Estimated by a model fitted to DFT

Task: estimate the ML-predicted HSE06 result for Co(i)(+1) in BN (P63/mmc) (hexagonal).
Answer: activation energy for migration 0.21 eV

Q: What does estimated HSE06 give for C on P's site next to F on P's site in zinc-blende InP (remark: shallow levels aren't counted)?
A: The transition level above valence band (+1/0) is 1.21 eV.